Machine-learning estimates, not calculations

With ML-predicted r2SCAN+rVV10, we obtain for I41md NbP(101) on P63/mmc CuS(0001) an ideal work of separation (W_sep) of 2.15 J m⁻².

Calculations on MoP(10-10)/Fe3Si(100) with ML-predicted r2SCAN+rVV10 yield an ideal work of separation (W_sep) of 4.22 J m⁻².

With ML-predicted r2SCAN+rVV10, we obtain for KMgF3(100)/LaCuOS(102) an ideal work of separation (W_sep) of 0.91 J m⁻².

Calculations on Pm-3m VIr3(111) on P63/mmc Ta2GaC(0001) with ML-predicted r2SCAN+rVV10 yield an ideal work of separation (W_sep) of 6.07 J m⁻².

With ML-predicted r2SCAN+rVV10, we obtain for LaSb(100)/Ti3InN(100) an ideal work of separation (W_sep) of 1.48 J m⁻².

Calculations on RbCaF3(100)/CdTe(100) with ML-predicted r2SCAN+rVV10 yield an ideal work of separation (W_sep) of 0.51 J m⁻².

Calculations on ZnO(0001)A/hexagonal GaN(0001)B with ML-predicted r2SCAN+rVV10 yield an ideal work of separation (W_sep) of 5.17 J m⁻².

With ML-predicted r2SCAN+rVV10, we obtain for P-43m Cu3TaSe4(110) on I-42d ZnGeP2(110) an ideal work of separation (W_sep) of 0.85 J m⁻².

With ML-predicted r2SCAN+rVV10, we obtain for R-3c Ni3C(10-14) on P43212 Y2Ge2O7(001) (remark: this method failed a lab check: work of separation) an ideal work of separation (W_sep) of 1.39 J m⁻².

Calculations on LaPd3(100)/DyCl3(001) with ML-predicted r2SCAN+rVV10 (remark: this method failed a lab check: work of separation) yield an ideal work of separation (W_sep) of 0.95 J m⁻².

Calculations on ZrTe3(001)/BaHCl(001) with ML-predicted r2SCAN+rVV10 (remark: this method failed a lab check: work of separation) yield an ideal work of separation (W_sep) of 0.25 J m⁻².

Calculations on LaCuO3(10-14)/MoC(11-20) with ML-predicted r2SCAN+rVV10 yield an ideal work of separation (W_sep) of 4.06 J m⁻².